Output of a DFT surrogate for real and hypothetical materials.

formula  space group  case  theory  defect formation enthalpy ΔH_f [eV]
SrBaMnO4  #107  V_O⁰ center, O-rich  ML-r2SCAN meta-GGA  2.41
Lu2Sn2Se5  #164  V_Se⁰ center, Se-rich  ML-HSE06+D3  2.92
TiMo4Al  #12  V_Al⁰ center, Al-rich  ML-r2SCAN meta-GGA  3.41
Na2CuO2  #12  V_Na⁰ center, Na-rich  ML-r2SCAN meta-GGA  2.37
Ba6P3AsO16  #7  V_O⁰ center, O-rich  ML-r2SCAN meta-GGA  2.85
LaFe2Al20  #229  V_Fe⁰ center, Fe-rich  ML-r2SCAN meta-GGA  2.54
Ag3NbO4  #15  V_O⁰ center, O-rich  ML-r2SCAN meta-GGA  3.00
LaAg3S3  R-3  neutral S vacancy, S-rich  ML-r2SCAN meta-GGA  2.35
Sr2VO4  #14  Vac_O⁰ center, O-rich  ML-r²SCAN+U  5.57
RhIr2Ge2  #139  V_Ge⁰ center, Ge-rich  ML-r2SCAN meta-GGA  2.25
YAgGe  #186  V_Ge⁰ center, Ge-rich  ML-r2SCAN meta-GGA  2.82
TiNi4Al5  #123  V_Ni⁰ center, Ni-rich  ML-r2SCAN meta-GGA  1.10